Estimated by a model fitted to DFT

P63/mmc Cd(10-11) on P21/c Co2Al9(101) by ML-estimated r²SCAN+rVV10 → separation work 2.04 J m-2
Cs(110) [Im-3m]/Ca3BiN(110) [Pm-3m] by ML-estimated r²SCAN+rVV10 (remark: this method failed a lab check: work of separation) → separation work 0.3 J m-2
YB2(10-11) [P6/mmm]/BaAgP(10-10) [P6_3/mmc] by ML-estimated r²SCAN+rVV10 (remark: this method failed a lab check: work of separation) → separation work 1.15 J m-2
KTaO3(110)/Ag(111) interface by ML-estimated r²SCAN+rVV10 (remark: this method failed a lab check: a work of adhesion's change between two substrates) → ideal work of separation (W_sep) 0.63 J m-2
Ac(110) [Fm-3m]/Mo(100) [Im-3m] by ML-estimated r²SCAN+rVV10 → separation work 2.52 J m-2
LaZn(110) [Pm-3m]/TiB2(10-12) [P6/mmm] by ML-estimated r²SCAN+rVV10 → separation work 3.17 J m-2
Ba2CaWO6(112) [I4/m]/SrHCl(001) [P4/nmm] by ML-estimated r²SCAN+rVV10 → separation work 0.7 J m-2
Nb2O5(100)/Au(001) interface by ML-estimated r²SCAN+rVV10 (remark: this method failed a lab check: a work of adhesion's change between two substrates) → ideal work of separation (W_sep) 0.68 J m-2